Estimated by a model fitted to DFT

bixbyite Y2O3, As on the Y sublattice with a single F interstitial as its nearest neighbour by estimated HSE06 -> reaction energy gain for As_Y(+2) + F_i(-1) → As_Y–F_i(+1) 1.02 eV
theta-Al2O3, single Mn interstitial next to the Hf_Al substitutional defect by ML-predicted HSE06 -> pair binding energy (Hf_Al(+1) + Mn_i(+3) → Hf_Al–Mn_i(+4)) -1.52 eV
HfO2 in Pca21, Sr replacing a Hf atom next to interstitial Mn by ML-HSE06 (remark: shallow levels aren't counted) -> +3/+2 level below the conduction band minimum 4.97 eV
cubic BN, C_i interstitial beside a Sc atom occupying a B site by estimated HSE06 (remark: shallow levels aren't counted) -> ε(+2/+1) − E_V 0.99 eV
2H-WSe2, S on the Se sublattice paired with a single F interstitial at nearest-neighbour distance by ML-estimated HSE06 -> binding energy, neutral complex from neutral partners 0.11 eV
SnO, interstitial Br atom with charge +3, tetragonal by ML-r2SCAN -> hopping barrier for long-range diffusion 1.22 eV
Si, C_int [-1], diamond-cubic by estimated r2SCAN -> migration barrier 0.54 eV
monoclinic Ga2O3, Ta on the Ga sublattice as a nearest neighbour of the V_Ga defect by surrogate HSE06 -> binding energy (positive if they attract) (Ta_Ga(+2) + v_Ga(-1) → Ta_Ga–v_Ga(+1)) 1.4 eV
ZrSiO4, Ag interstitial, q = +2, zircon-type by surrogate HSE06 -> migration barrier 0.24 eV
C in Fd-3m, complex of an Ag_C substitution and substitutional nitrogen on the carbon sublattice by ML-predicted HSE06 (remark: shallow levels aren't counted) -> 0/-1 charge-state transition energy above the VBM 2.15 eV
ZnTe, Fe interstitial carrying total charge +2, zinc-blende by ML-predicted r2SCAN -> rate-limiting migration barrier 0.55 eV
wurtzite AlN, complex of one N atom in an interstitial position and Fe substituting for Al at nearest-neighbour separation by surrogate HSE06 (remark: shallow levels aren't counted) -> +2/+1 level, VBM-referenced 0.51 eV
GeO2 in P3121, mobile interstitial C carrying total charge 0, α-quartz by ML-r2SCAN -> rate-limiting migration barrier 2.12 eV
wurtzite GaN, Ta on Ga's site next to interstitial Be by surrogate HSE06 -> binding energy (positive if they attract) (between neutral defects) 0.79 eV
sphalerite ZnSe, one Mo atom in place of a host Zn atom directly beside substitutional F on the Se site by estimated HSE06 (remark: shallow levels aren't counted) -> transition level above valence band (+1/0) 1.85 eV
CaF2 in Fm-3m, In substituting for Ca and the Y_Ca substitutional defect on neighbouring sites by estimated HSE06 -> energy lowering upon pairing, In_Ca(+1) + Y_Ca(+1) → In_Ca–Y_Ca(+2) -0.29 eV
zinc-blende GaAs, nearest-neighbour pair of the Zn_Ga substitutional defect and the Nb_Ga substitutional defect by surrogate HSE06 (remark: shallow levels aren't counted) -> depth of the +1/0 level below the CBM 0.68 eV
B4 ZnO, Si_Zn substitution next to Ta substituting for Zn by ML-estimated HSE06 (remark: shallow levels aren't counted) -> +4/+3 charge-state transition energy above the VBM 1.46 eV
HfZrO4 in Pc, first-neighbour pair formed by Ta on the Hf sublattice and a single C interstitial, an ordered alloy by ML-predicted HSE06 -> binding energy (positive if they attract) (Ta_Hf(+1) + C_i(0) → Ta_Hf–C_i(+1)) 0.46 eV
bixbyite In2O3, P_In substitutional defect paired with the Lu_In substitutional defect at nearest-neighbour distance by surrogate HSE06 -> charge-conserving binding energy for Lu_In(0) + P_In(0) → Lu_In–P_In(0) 0.29 eV
zinc-blende AlAs, nearest-neighbor pair of interstitial Fe and C on the As site by ML-HSE06 -> reaction energy gain for C_As(-1) + Fe_i(+2) → C_As–Fe_i(+1) 1.13 eV
SiC, interstitial S atoms in the -2 charge state, 4H by estimated r2SCAN -> diffusion barrier 1.64 eV
BeO in P63mc, Pt interstitial carrying total charge +2, wurtzite by ML-r2SCAN -> migration energy 1.68 eV
m-ZrO2, Ti on the Zr sublattice and Na at a site normally held by Zr on neighbouring sites by ML-predicted HSE06 -> binding energy associated with Na_Zr(-3) + Ti_Zr(0) → Na_Zr–Ti_Zr(-3) 0.44 eV
TiN, substitutional Cr on the N sublattice diffusing with a N vacancy, rock-salt by ML-estimated r2SCAN -> migration barrier 3.67 eV
α-quartz SiO2, Se_O-Zr_Si pair by ML-estimated HSE06 -> binding energy (positive if they attract) (Se_O(0) + Zr_Si(-1) + e⁻ → Se_O–Zr_Si(-2)) 1.16 eV
CuAu-type InGaAs2, nearest-neighbor pair of Cd substituting for Ga and Ba replacing a Ga atom, an ordered alloy by ML-predicted HSE06 -> pair binding energy for a Fermi level at the conduction band's bottom -0.27 eV
GaSb in F-43m, boron migration by the interstitial mechanism, zinc-blende, charge +3 by ML-r2SCAN -> migration enthalpy 0.79 eV
rhombohedral LaAlO3, P on Al's site next to P on O's site by ML-predicted HSE06 -> pair binding energy at total charge +7 -0.87 eV
TiSi2, F atom at an interstitial site, C54 by estimated r2SCAN -> migration barrier 0.9 eV
bixbyite Sc2O3, S_O-Sc_i pair by surrogate HSE06 -> association energy for S_O(0) + Sc_i(+2) → S_O–Sc_i(+2) 0.41 eV
NiSi, substitutional As on the Ni sublattice diffusing with a Ni vacancy, orthorhombic by estimated r2SCAN -> migration barrier 2.28 eV